rhombohedral Cl6KNa2Y [#146], vacancy on the Y sublattice (V_Y)
functional: ML-r2SCAN+rVV10 with HSE06 band edges
remark: further charges may be stable
(0/+1) defect level above the top of the valence band: 1.74 eV